Estimates, from a fitted model

Columns: ML-estimated total thermal conductivity [W/mK]; ML-estimated linear thermal expansion coefficient [×10⁻⁶ K⁻¹]; ML-estimated rigidity [GPa]; ML-estimated formation enthalpy [eV/atom]
NaLi2As 3.41 27.1 26 -0.71
I4̄2m Sn₃NiP₄ 13.6 10.8 38 -0.18
NaAgSe 0.78 27.4 18 -0.68
Al5Bi3O12 5.4 8.2 71 -2.58
PSe2 2.84 22.0 9 -0.16
Cu2Te2As 3.65 13.9 20 -0.10
Sc₀.₉₇Fe₀.₀₃F₃ 6.3 -1.3 41 -4.18
BiSCuI2 0.57 17.7 13 -0.36
Zn₃Cd₃Sn₃As₂O₁₅ 1.87 10.0 39 -1.67
Ba₄ErB₃Te₁₀ 0.64 16.3 13 -1.04
Pnma ErAuO₃ 4.04 8.7 61 -2.12
La2IrS5 1.66 12.3 41 -1.72
Rb₄NiSe₂ 0.72 30.6 7.2 -0.95
Zr₆Sb₂Zn 11.4 9.9 63 -0.69
Fe₂Sn₂PdSe₇ 1.55 13.5 17 -0.42
B6H2ICl3 2.49 27.6 6.9 -0.44